# Output of a DFT surrogate for materials that may not exist

| formula | functional | remark | estimated E_Tauc [eV] |
|---|---|---|---|
| amorphous Ge–Sb–Te (47 at.% Ge, 32 at.% Sb and 21 at.% Te) | ML-r2SCAN with HSE06's shift | a learned potential made the glass; this method failed a lab check | 0.27 |
| amorphous ZrLaAlOx (Zr:La:Al = 39:39:22) | ML-r2SCAN with HSE06's shift | a learned potential made the glass; this method failed a lab check | 5.35 |
| amorphous SiSrAlOx (Si:Sr:Al = 38:37:25) | ML-r2SCAN with HSE06's shift | a learned potential made the glass; this method failed a lab check | 5.92 |
| amorphous Sn–Ge–Te–Se (16 at.% Sn, 22 at.% Ge, 49 at.% Te and 13 at.% Se) | ML-r2SCAN with HSE06's shift | a learned potential made the glass; this method failed a lab check | 0.45 |
| amorphous BaZrTaAlOx (Ba:Zr:Ta:Al = 44:21:20:15) | ML-r2SCAN with HSE06's shift | a learned potential made the glass; this method failed a lab check | 5.24 |
| amorphous B16Ag10Te48S26 | ML-r2SCAN with HSE06's shift | a learned potential made the glass; this method failed a lab check | 0.65 |
| amorphous Nb–Ge–Sb (80 at.% Nb, 17 at.% Ge and 3 at.% Sb) | ML-r2SCAN with HSE06's shift | a learned potential made the glass; this method failed a lab check | 2.79 |
| amorphous PAlNaBOx (P:Al:Na:B = 34:25:25:16) | ML-r2SCAN with HSE06's shift | a learned potential made the glass; this method failed a lab check | 6.89 |